CrP2 on c-BN(001) by ML-r2SCAN with HSE06 band edges (remark: this method failed a lab check) -> p-type Schottky barrier height 2.73 eV
triclinic C4H21PO6 [P1, #1] by ML-r2SCAN+rVV10 shifted to the HSE06 gap -> photon energy at which the direct absorption coefficient reaches 10 μm⁻¹ 8.32 eV
rhombohedral Pt2AgSi4 [R-3m, #166] by ML-r2SCAN -> absorption cross section per particle volume (C_abs/V) for a small sphere immersed in water, 700 to 1350 nm 5.54 μm²/μm³
trigonal Au2RhAl6 [P-3m1, #164] by ML-r2SCAN -> absorption cross section per particle volume (C_abs/V) for a small sphere immersed in water, 700 to 1350 nm 1.72 μm²/μm³
Mn2V3FeSnO11 [P21/m] by ML-r2SCAN+U -> saturation magnetization 0.028 T
monoclinic BiAs7P7N [P21/m, #11] by ML-r2SCAN+rVV10 -> estimated electronic band gap Eg with SOC included 0.27 eV
RuZn2 [P-3m1] by ML-r2SCAN -> visible light transmittance of a 10 nm film 24.4 %
Sr3BiN(110) (Pm-3m) grown on ScCl3(0001) (R-3) by ML-r2SCAN+rVV10 with HSE06 band edges -> Ec(Sr3BiN) - Ec(ScCl3) -0.02 eV
monoclinic Sr5YPt4 [C2/m, #12] by ML-r2SCAN -> stiffness coefficient c12 27 GPa
hexagonal Sc4Fe2SbTe [P-6m2, #187] by ML-r2SCAN -> minimum reflectance of the dip 40.8 %
monoclinic Bi5Ru2O12 [C2/m, #12] by ML-r2SCAN -> stiffness coefficient c13 89 GPa
LaCa2PdPt2Sn3 [Amm2] by ML-r2SCAN -> absorption cross section per particle volume (C_abs/V) for a small sphere immersed in water, 400 to 700 nm 16.9 μm²/μm³
monoclinic SrCa5O6 [C2/m, #12] by ML-r2SCAN -> TD derived from the average phonon frequency 539 K
Nb5Ca2 [C2/m] by ML-r2SCAN -> interband part of Im ε(ω) at a photon energy of 1.5 eV 26.8
tetragonal MoRhRu2As2 [P-4m2, #115] by ML-r2SCAN -> interband part of Im ε(ω) at a photon energy of 5 eV 10.1
BaBi2O6 [Fddd], (011) surface, from the bulk band edges by ML-r2SCAN -> electron affinity 5.72 eV